Surrogate-model predictions

Calculations on In on the Al site neighboring Sn on the Al site in α-alumina (R-3c) with ML-predicted HSE06 hybrid DFT yield an E<sub>bind</sub> (In<sub>Al</sub><sup>0</sup> + Sn<sub>Al</sub><sup>+1</sup> ⇌ (In<sub>Al</sub>–Sn<sub>Al</sub>)<sup>+1</sup>, energy released on pairing) of 0.03 eV.
With surrogate HSE06 hybrid DFT, we obtain for Na on Sn's site next to interstitial Cr in rutile SnO2 (P42/mnm) an E<sub>bind</sub> (Fermi energy at mid-gap, energy released on pairing) of 4.23 eV.
With surrogate HSE06 hybrid DFT, we obtain for interstitial Cu next to interstitial H in zinc-blende SiGe (F-43m) (an ordered alloy) an E<sub>bind</sub> (Cu<sub>i</sub><sup>+1</sup> + H<sub>i</sub><sup>-1</sup> ⇌ (Cu<sub>i</sub>–H<sub>i</sub>)<sup>0</sup>, energy released on pairing) of 0.9 eV.
With estimated HSE06 hybrid DFT, we obtain for Se on As's site next to interstitial Cu in cubic BAs (F-43m) an E<sub>bind</sub> (Fermi energy at mid-gap, energy released on pairing) of -0.48 eV.
Calculations on interstitial F neighboring interstitial Na in m-hafnium oxide with ML-estimated HSE06 hybrid DFT yield an E<sub>bind</sub> (neutral defects, energy released on pairing) of 4.9 eV.
Calculations on Ba on the Zr site neighboring Cl on the O site in monoclinic zirconia with estimated HSE06 hybrid DFT yield an E<sub>bind</sub> (Ba<sub>Zr</sub><sup>-2</sup> + Cl<sub>O</sub><sup>+1</sup> ⇌ (Ba<sub>Zr</sub>–Cl<sub>O</sub>)<sup>-1</sup>, energy released on pairing) of 1.1 eV.
Calculations on C on the N site neighboring Mg on the Si site in β-silicon nitride with ML-estimated HSE06 hybrid DFT yield an E<sub>bind</sub> (C<sub>N</sub><sup>0</sup> + Mg<sub>Si</sub><sup>-1</sup> ⇌ (C<sub>N</sub>–Mg<sub>Si</sub>)<sup>-1</sup>, energy released on pairing) of 0.97 eV.
With surrogate HSE06 hybrid DFT, we obtain for As on the Ge site neighboring Hf on the Ge site in α-quartz germanium dioxide (P3<sub>1</sub>21) an E<sub>bind</sub> (Fermi energy at the conduction band edge, energy released on pairing) of 0.76 eV.
With ML-HSE06 hybrid DFT, we obtain for W on the Ga site neighboring interstitial F in β-gallium oxide (C2/m) an E<sub>bind</sub> (W<sub>Ga</sub><sup>0</sup> + F<sub>i</sub><sup>-1</sup> ⇌ (W<sub>Ga</sub>–F<sub>i</sub>)<sup>-1</sup>, energy released on pairing) of 0.27 eV.
Calculations on Ge on the Ga site neighboring the Ga self-interstitial in wurtzite gallium nitride (P6<sub>3</sub>mc) with ML-estimated HSE06 hybrid DFT yield an E<sub>bind</sub> (neutral defects, energy released on pairing) of 0.37 eV.
Calculations on Al on the Si site neighboring interstitial N in quartz (silica) (P3<sub>2</sub>21) with surrogate HSE06 hybrid DFT yield an E<sub>bind</sub> (Al<sub>Si</sub><sup>0</sup> + N<sub>i</sub><sup>+1</sup> ⇌ (Al<sub>Si</sub>–N<sub>i</sub>)<sup>+1</sup>, energy released on pairing) of 2.28 eV.
With ML-HSE06 hybrid DFT, we obtain for Re on the In site neighboring Te on the As site in CuAu-type In<sub>0.5</sub>Ga<sub>0.5</sub>As (an ordered alloy) an E<sub>bind</sub> (Re<sub>In</sub><sup>0</sup> + Te<sub>As</sub><sup>+1</sup> ⇌ (Re<sub>In</sub>–Te<sub>As</sub>)<sup>+1</sup>, energy released on pairing) of 0.23 eV.
With ML-estimated HSE06 hybrid DFT, we obtain for P on the Si site neighboring Zn on the C site in 4H-silicon carbide an E<sub>bind</sub> (Fermi energy at mid-gap, energy released on pairing) of 1.74 eV.
With ML-estimated HSE06 hybrid DFT, we obtain for Re on the Zr site neighboring Ti on the Hf site in ordered Hf<sub>0.5</sub>Zr<sub>0.5</sub>O<sub>2</sub> (Pc) (an ordered alloy) an E<sub>bind</sub> (Re<sub>Zr</sub><sup>+1</sup> + Ti<sub>Hf</sub><sup>0</sup> ⇌ (Re<sub>Zr</sub>–Ti<sub>Hf</sub>)<sup>+1</sup>, energy released on pairing) of 0.12 eV.
With ML-HSE06 hybrid DFT, we obtain for I on the O site neighboring Te on the O site in C-type yttrium oxide an E<sub>bind</sub> (I<sub>O</sub><sup>-1</sup> + Te<sub>O</sub><sup>0</sup> ⇌ (I<sub>O</sub>–Te<sub>O</sub>)<sup>-1</sup>, energy released on pairing) of 0.78 eV.
Calculations on Mg on In's site next to interstitial Na in bixbyite In2O3 (Ia-3) with ML-HSE06 hybrid DFT yield an E<sub>bind</sub> (Mg<sub>In</sub><sup>0</sup> + Na<sub>i</sub><sup>+1</sup> ⇌ (Mg<sub>In</sub>–Na<sub>i</sub>)<sup>+1</sup>, energy released on pairing) of 0.26 eV.